formula  method  n-type Schottky barrier [eV]
Al3Sc(111) on LaPO4(001) (monazite structure)  ML-r2SCAN+rVV10 with HSE06 band edges  2.57
Li(110) on Li2O(110)  ML-r2SCAN+rVV10 with HSE06 band edges  2.39